ML-r2SCAN+rVV10 gives Mn2TlICl2 (P2_1/m) a phonon free energy at 1000 K of -518 meV atom⁻¹.
ML-r2SCAN+rVV10 predicts that C16H26CaO2S4 (P-1) has a calculated density of 1.42 g/cm^3.
ML-r2SCAN gives the (110) surface of Ta2TcOs (Fm-3m) an azimuthally averaged tensile surface stress of 4.43 N/m.
ML-r2SCAN predicts that RhV3 (P4/mmm) has a Young's modulus E of 242 GPa.
ML-r2SCAN, against HSE06's band edges gives the hydrogen interstitial in CdBe3Ca3Se13 (P-1) a deepest defect level measured from the nearest band edge of 0.77 eV.
ML-r2SCAN gives Mo2NiLu (Cmcm) a σ_abs/V for a small spherical nanoparticle in water at λ = 400–700 nm of 10.8 μm²/μm³.
ML-r2SCAN predicts that LaCo2BP (I4mm) has a σ_abs/V for a small spherical nanoparticle in water at λ = 400–700 nm of 17.5 μm²/μm³.
ML-r2SCAN predicts that Ba3Eu3HfH6Cl10 (P4mm) has an energy separation to the next valence band of the same spin of 0.002 eV.
ML-r2SCAN predicts that CuNaF3 (P6_3/mmc) has an energy separation to the next valence band of the same spin of 0.007 eV.
ML-r2SCAN gives ZnIr4Ti (F-43m) a wavelength of the reflectance dip of 681 nm.
ML-r2SCAN+rVV10 gives the (100) surface of LaYTe3 (C2/c) a predicted E_g(surface) of 0.91 eV.
ML-r2SCAN predicts that MgCa2SrF8 (C2/m) has an electron effective mass m_n* (density of states) of 0.58 m0.